Surrogate-model predictions

## Ir2P(110)/ilmenite-type CaSnO3(0001) junction
ML-predicted r²SCAN+rVV10 results
remark: this method failed a lab check: work of separation
ideal work of separation: 0.56 J/m2

## NbGe2(10-11)/Si2N2O(110) junction
ML-predicted r²SCAN+rVV10 results
remark: this method failed a lab check: work of separation
ideal work of separation: 1.62 J/m2

## Ta4N5(100)/SrIn2P2(0001) junction
ML-predicted r²SCAN+rVV10 results
remark: this method failed a lab check: work of separation
ideal work of separation: 2.25 J/m2

## Pb(001) bonded to La2O3(0001) (A-type sesquioxide structure)
ML-predicted r²SCAN+rVV10 results
remark: this method failed a lab check: a work of adhesion's change between two substrates
ideal work of separation: 0.4 J/m2